Estimates for ideal, clean interfaces

Q: What does ML-r²SCAN+rVV10 give for R-3m TlBiS2(10-14) on P4/nmm SnO(001)?
A: The work per unit area to separate the interface into two free surfaces is 0.36 J m-2.

Q: What does ML-r²SCAN+rVV10 give for Pnnm PtGe2(101) on Fm-3m CoSi2(111)?
A: The work per unit area to separate the interface into two free surfaces is 2.38 J m-2.

Task: estimate the ML-r²SCAN+rVV10 result for the ZnF2(110)/Re(0001) interface (remark: this method failed a lab check: a work of adhesion's change between two substrates).
Answer: reversible work per unit area to separate the interface into two free surfaces 0.84 J m-2

Task: estimate the ML-r²SCAN+rVV10 result for BaSnO3(110) (Pm-3m) covered by Zn(0001) (P63/mmc) (remark: this method failed a lab check: work of separation).
Answer: work per unit area to separate the interface into two free surfaces 1.08 J m-2